| formula | space group | system | functional | remark | result |
|---|---|---|---|---|---|
| HfPtBi2O6 | C2, No. 5 | - | ML-HSE06 | - | estimated E_g 2.39 eV |
| amorphous Si64Hf21Zr15 oxide | - | - | ML-r2SCAN+rVV10 | a learned potential made the glass | Young's modulus of elasticity 77 GPa |
| junction between K0.5Na0.5TaO3 and SrHf0.25Ge0.75O3 on a (001) LaLuO3 substrate | - | - | an ML model of a dielectric-dependent hybrid with spin–orbit coupling | this method failed a lab check | E_c(second layer) - E_c(first layer) 0.17 eV |
| Ta3CrIn3Bi8AsO28 | P1, No. 1 | (110) slab | ML-r²SCAN | - | surface energy per unit area 0.89 J/m2 |
| CaSO4(100)/BaTe(100) interface, coincidence cell 2 | - | - | ML-r2SCAN+rVV10 | this method failed a lab check | ideal work of separation (W_sep) 0.40 J/m2 |
| Te-Ge-As-Se glass (20 at.% Ge, 9 at.% As and 7 at.% Se, balance Te) | - | - | ML-r2SCAN with HSE06's shift | a learned potential made the glass; this method failed a lab check | estimated Tauc bandgap E_g 0.67 eV |
| O2Ga | I4/mcm | - | ML-r2SCAN, quasi-harmonic to first order | - | direction-averaged linear expansion coefficient α_L(300 K) computed with the r2SCAN functional 6.8 10⁻⁶/K |
| amorphous Ge53Ga8Se39 | - | - | ML-r2SCAN+rVV10 | a learned potential made the glass | Young's modulus of elasticity 46.9 GPa |
| Au(111)/NiSi2(111) (fluorite type) stack | - | - | ML-r2SCAN+rVV10 | this method failed a lab check | separation work 2.24 J/m2 |
| Sn2Cr | Fddd, No. 70 | - | ML-r²SCAN | - | E_f 0.12 eV per atom |
| α-FeSi2 on an AlGaN2(0001) substrate | - | - | ML-r²SCAN | - | γ_int 1.06 J/m2 |
| RuAl(110)/SiC(10−10) (4H structure) stack | - | - | ML-r2SCAN+rVV10 | this method failed a lab check | separation work 3.42 J/m2 |
| HgLaRbTe3 | P1, No. 1 | - | ML-r2SCAN+rVV10 | - | estimated E_g 1.43 eV |
| Rh8Cu7LiO17 | P4_2/m, No. 84 | - | ML-r²SCAN | - | E_f -0.89 eV per atom |
| CuNbTcO6 | P-421m | - | ML-r²SCAN | - | estimated E_g 0.00 eV |
| H5O7InP2 | P6_3mc, No. 186 | - | ML-HSE06 | - | estimated E_g 6.26 eV |
| Ba2TiO4 | P21/c | at 300 K | ML-r²SCAN | - | monoisotopic lattice thermal conductivity 1.29 W/(m·K) |
| NpRhSrO6 | P1, No. 1 | - | ML-r²SCAN | - | incompressibility 90 GPa |
| LaPtGe3 | I4mm | - | ML-r²SCAN | - | intrinsic resistivity at 300 K 23.8 μΩ·cm |
| Pd2SbAg | P4/mmm | - | ML-r²SCAN | - | estimated E_g 0.00 eV |
| Sn3RbO | Pm-3m | (210) surface | ML-r2SCAN+rVV10 | - | surface energy per unit area 0.37 J/m2 |
| Sn2Cd2SbP3 | C2, No. 5 | at 300 kelvin | ML-r2SCAN+rVV10 | - | monoisotopic lattice thermal conductivity 8.5 W/(m·K) |
| ScCa5Au6 | Immm | - | ML-r²SCAN | - | estimated E_g 0.00 eV |
| monolayer TiS3 on ZrSiSe | - | - | ML-r2SCAN+rVV10 with HSE06 band edges | this method failed a lab check | n-type barrier height 0.35 eV |
| amorphous Hf44La28In28 oxide | - | - | ML-r2SCAN+rVV10 | a learned potential made the glass | ΔE_form -3.25 eV per atom |
| junction between In0.1875Al0.1875Ga0.625P and In0.0625Al0.1875Ga0.75As0.875Sb0.125 on a (001) GaAs substrate | - | - | ML-HSE06 with spin–orbit coupling | this method failed a lab check | E_c(second layer) - E_c(first layer) -0.05 eV |
| AuNb2S4 | P-31m | - | ML-r2SCAN+rVV10 | - | incompressibility 72 GPa |
| AlNbO4(20-1) deposited on hexagonal MoS2(0001) | - | - | ML-r2SCAN+rVV10 with HSE06 band edges | - | E_v(film) - E_v(substrate) -1.11 eV |
| HfPtTeSe6 | P1, No. 1 | - | ML-r²SCAN | - | incompressibility 21.9 GPa |
| La | P63/mmc | dilute Pd solute | ML-r²SCAN | - | solution energy E_sol (elemental solute reference) -0.85 eV |
| Pd2Hg12V2TiO23 | P312, No. 149 | - | ML-r2SCAN+U | - | G 19.6 GPa |
| Nd28C2O41 | P-3, No. 147 | - | ML-r2SCAN, quasi-harmonic to first order | - | direction-averaged linear expansion coefficient α_L(300 K) computed with the r2SCAN functional 8.3 10⁻⁶/K |